Estimated by a model fitted to DFT

crystal; functional; remark; result
monoclinic HfSe3(001) on top of cubic BaO(100); surrogate r²SCAN+rVV10; -; interface separation energy 0.43 J/m2
interface between La(111) and Nb-terminated Nb2AlC(0001); surrogate r²SCAN+rVV10; this method has passed no lab check, and failed one on pairs that react; work of interfacial separation per unit area 3.09 J/m2
tetragonal K2HgO2(110) on top of rhombohedral CsICl2(10-11); surrogate r²SCAN+rVV10; -; interface separation energy 0.3 J/m2
hexagonal HfB2(0001) on top of α-B6O(0001); surrogate r²SCAN+rVV10; this method failed a lab check: work of separation; interface separation energy 5.23 J/m2
hexagonal TiB2(0001) on top of FeB-type ZrGe(110); surrogate r²SCAN+rVV10; -; interface separation energy 3.46 J/m2
hexagonal Sm(0001) on top of cubic PbSe(111); surrogate r²SCAN+rVV10; this method failed a lab check: work of separation; interface separation energy 1.89 J/m2
I4/mmm Pt2Si(101) on C2/c Bi2Ti4O11(100); surrogate r²SCAN+rVV10; this method failed a lab check: work of separation; interface separation energy 0.4 J/m2
hexagonal Cr2AlC(0001) on top of antiperovskite Ti3InN(100); surrogate r²SCAN+rVV10; -; interface separation energy 4.41 J/m2